Surrogate-model predictions

Compound; Space group; System; Functional; Migration barrier [eV]
silicon carbide (SiC); F-43m; vacancy-assisted diffusion of substitutional Li on C sites, 3C, charge state +1; ML-estimated r²SCAN; 4.83
zirconia (ZrO2); P4_2/nmc; diffusion of interstitial Sn, tetragonal, charge state +4; ML-estimated r²SCAN; 2.63
zinc selenide (ZnSe); F-43m; diffusion of interstitial Nb, zinc-blende, charge state +4; ML-estimated r²SCAN; 1.67